Machine-learning estimates, not calculations

Crystal	Symmetry	Case	Functional	Remark	Result
SiC	F-43m	interstitial F diffusion, 3C, charge +1	estimated r2SCAN	-	hopping barrier for long-range diffusion 2.37 eV
diamond	-	Be atom occupying a C site paired with a N interstitial	ML-HSE06	shallow levels aren't counted	-1/-2 level relative to the VBM 5.08 eV
monoclinic HfO2	P21/c	Na at a site normally held by Hf with a single N interstitial as its nearest neighbour	surrogate HSE06	-	binding energy associated with Na_Hf(-3) + N_i(+2) → Na_Hf–N_i(-1) 2.66 eV
alpha-Al2O3	-	Ga on Al's site next to interstitial Co	ML-predicted HSE06	shallow levels aren't counted	E(+3/+2) − E_VBM 0.98 eV